Rough figures, taken from calculations and perturbed at random.

The entry for substitutional Si on the Y site adjacent to substitutional Si on the Y site in cubic yttrium sesquioxide (#206) (remark: the host may rearrange around Si_Y–Si_Y(0)) records the approximate HSE06 association energy for neutral defects (positive = bound) as about 2.4 eV.
Turning to Pd migration by the interstitial mechanism in LaAlO3 (R-3c, rhombohedral, charge 0), the approximate r2SCAN 3D migration energy barrier Em amounts to about 0.66 eV.
In this work, the grain-boundary segregation free energy ΔG_seg for Tc solute in Au at 500 K at the approximate r2SCAN level is about 0.0 eV.
Entry for interstitial Cu at the In₀.₅Al₀.₅P/In₀.₅Ga₀.₅P(001) interface (1.55×10¹⁴ per cm²): approximate HSE06 energy to transfer the dopant from the In₀.₅Al₀.₅P interior to the interface = about -0.04 eV.
Question: For substitutional Al on the Zn site adjacent to an interstitial H atom in zinc telluride, what is the ε(+2/0) − Ev in approximate r2SCAN? Answer: 0.22 eV.
Note on Ga on Zr's site next to Nb on Zr's site in monoclinic ZrO2 (P21/c): association energy for neutral defects (positive = bound) with approximate HSE06 is 3.8 eV.
In the approximate dielectric-dependent hybrid + SOC description of the β-Ga₁.₂₅Al₀.₇₅O₃/β-AlGaO₃ heterojunction, (010) orientation, at the in-plane lattice constant of β-Al₀.₇₅Ga₁.₂₅O₃, the conduction-band offset (second layer minus the first layer) is about 0.27 eV.
For reference, the approximate HSE06 association energy for (Ti_Hf-Hᵢ)⁻² from Ti_Hf⁻¹ + Hᵢ⁻¹ (positive = bound) for substitutional Ti on the Hf site adjacent to an interstitial H atom in hafnium zirconate (#7, an ordered alloy) is 0.2 eV.
Estimated association energy for neutral defects (positive = bound) for substitutional La on the Al site adjacent to substitutional Zr on the Al site in sapphire (aluminum(III) oxide) (approximate HSE06): 0.29 eV.
[approximate r2SCAN] The work of separation W_sep without relaxation for BeTl on top of a-HfO₂ (remark: a learned potential made the glass) is 1.87 J m-2.
For substitutional Mg on the Si site adjacent to substitutional N on the O site in quartz (silicon(IV) oxide) (#154) (remark: Mg_Si–N_O can rearrange into a lower defect), we find the approximate HSE06 ε(+2/+1) − Ev to be about 2.05 eV.
Method: approximate r2SCAN; property: segregation energy per defect; structure: the Rh Σ19(331) GB + N (interstitial, site 1); value: about -0.8 eV.
For the segregation energy relative to bulk silicon for interstitial lithium at the interface of silicon grown on (001)-oriented Si₀.₇₅Ge₀.₂₅ (1.66×10¹⁴ per cm²) (remark: the alloy is an ordered stand-in), the approximate HSE06 value is about 0.0 eV.
